Estimates for ideal, clean interfaces

When Ti3Al(0001) (P6_3/mmc)/SrHCl(001) (P4/nmm) is calculated with ML-r2SCAN+rVV10 (remark: this method failed a lab check: work of separation), the work of separation is 0.69 J/m².
When Lu(10-10) (P6_3/mmc)/RbNdSe2(0001) (R-3m) is calculated with ML-r2SCAN+rVV10 (remark: this method failed a lab check: work of separation), the work of separation is 0.31 J/m².
We ran ML-r2SCAN+rVV10 on Zr3O(0001) (R-3c)/SnO2(101) (P4_2/mnm) (remark: this method failed a lab check: work of separation) and found that its work of separation is 6.29 J/m².
We ran ML-r2SCAN+rVV10 on TiRe(110) (Pm-3m)/RbI(110) (Fm-3m) (remark: this method failed a lab check: work of separation) and found that its work of separation is 0.69 J/m².
We ran ML-r2SCAN+rVV10 on YSi(010) (Cmcm)/InF3(10-14) (R-3c) (remark: this method failed a lab check: work of separation) and found that its work of separation is 3.18 J/m².
We ran ML-r2SCAN+rVV10 on Sc(0001) on TaN-ended TaN(11−21) (ε-TaN structure) (remark: this method has passed no lab check, and failed one on pairs that react) and found that its work of separation is 3.82 J/m².
When Ni3Ge(110) (Pm-3m)/Ba3MgNb2O9(11-20) (P-3m1) is calculated with ML-r2SCAN+rVV10 (remark: this method failed a lab check: work of separation), the work of separation is 1.54 J/m².
We ran ML-r2SCAN+rVV10 on Hf2Si(211) (I4/mcm)/Ac2O3(0001) (P-3m1) (remark: this method failed a lab check: work of separation) and found that its work of separation is 1.65 J/m².